Task: estimate the ML-r2SCAN+U result for Ni$_2$HfSnO$_6$ [R3].
Answer: C11 324 GPa

Q: What does ML-r²SCAN give for Sr$_3$Ta$_{39}$Nb$_9$Al$_4$Au$_4$ [Immm]?
A: The C11 is 240 GPa.

Task: estimate the ML-r²SCAN result for Nd$_2$TeSe$_2$O$_{12}$ [P-1].
Answer: C11 98 GPa

Q: What does ML-r²SCAN give for Ti4Al2CN [P-3m1]?
A: The C11 is 323 GPa.